Rough figures, taken from calculations and perturbed at random.

Note on P42/nmc ZrO2(001) on a P4/nmm BiOI(001) substrate: CBO (ZrO2 relative to BiOI) with approximate r2SCAN+rVV10 with HSE06 band edges is 1.82 eV.
Our approximate r2SCAN+rVV10 with HSE06 band edges estimate of the CBO (MgS relative to Ba2BiSbO6) for Fm-3m MgS(100) on R-3 Ba2BiSbO6(01-12) is 1.10 eV.
The table lists the approximate r2SCAN+rVV10 with HSE06 band edges CBO (MgSe relative to LaCuOSe) for Fm-3m MgSe(100) on P4/nmm LaCuOSe(102) as about -1.2 eV.
For the CBO (Cu3TaS4 relative to Ge) for P-43m Cu3TaS4(110) on a Fd-3m Ge(110) substrate, the approximate r2SCAN+rVV10 with HSE06 band edges value is about 0.40 eV.
Entry for Fm-3m Rb2S(111) on a P-3m1 Nd2O2Se(0001) substrate (remark: 4f levels left out): approximate r2SCAN+rVV10 with HSE06 band edges CBO (Rb2S relative to Nd2O2Se) = 0.33 eV.
Modelling Fm-3m RbH(100) on F-43m ZnS(100) with approximate r2SCAN+rVV10 with HSE06 band edges, one finds that the CBO (RbH relative to ZnS) is 0.9 eV.
In the case of P63/mmc MoTe2(0001) on a Fd-3m ZnAl2S4(111) substrate, the CBO (MoTe2 relative to ZnAl2S4) from approximate r2SCAN+rVV10 with HSE06 band edges is -2.51 eV.
This section concerns Fd-3m ZnAl2S4(110) on Fm-3m HfO2(110), whose CBO (ZnAl2S4 relative to HfO2) in approximate r2SCAN+rVV10 with HSE06 band edges is about -0.49 eV.
Entry for P21/c As2Se3(010) on a Fm-3m K2Pt(110) substrate: approximate r2SCAN+rVV10 with HSE06 band edges CBO (As2Se3 relative to K2Pt) = about 0.43 eV.
For F-43m CdSe(110) on Pnma BaCl2(100), the CBO (CdSe relative to BaCl2) at the approximate r2SCAN+rVV10 with HSE06 band edges level of theory is about -2.63 eV.
The approximate r2SCAN+rVV10 with HSE06 band edges CBO (ZnCl2 relative to NaYS2) for Pna21 ZnCl2(010) on R-3m NaYS2(10-14) is 0.65 eV.
With approximate r2SCAN+rVV10 with HSE06 band edges, the CBO (CuGaS2 relative to GeTe) for I-42d CuGaS2(110) on a R3m GeTe(11-20) substrate is 0.67 eV.
Approximate r2SCAN+rVV10 with HSE06 band edges puts the CBO (NiF2 relative to ZnS) for P42/mnm NiF2(110) on a F-43m ZnS(110) substrate at 0.68 eV.
When Pnnm FeP2(001) on a R-3 CaPtF6(01-12) substrate is treated with approximate r2SCAN+rVV10 with HSE06 band edges, the CBO (FeP2 relative to CaPtF6) is -0.38 eV.
Method: approximate r2SCAN+rVV10 with HSE06 band edges; property: CBO (LaInO3 relative to MoSe2); structure: Pnma LaInO3(110) on P63/mmc MoSe2(0001); value: 2.3 eV.
The table lists the approximate r2SCAN+rVV10 with HSE06 band edges CBO (AlN relative to LiRhO2) for P63mc AlN(0001)A on a R-3m LiRhO2(0001) substrate as about 3.1 eV.
The CBO (Ag2BaGeS4 relative to Ca2Sn) obtained with approximate r2SCAN+rVV10 with HSE06 band edges for I-42m Ag2BaGeS4(001) on a Pnma Ca2Sn(100) substrate is -0.96 eV.
If approximate r2SCAN+rVV10 with HSE06 band edges is used for P63/mmc InSe(0001) on an I4/mmm Sr2ZnN2(110) substrate, the resulting CBO (InSe relative to Sr2ZnN2) is -1.1 eV.
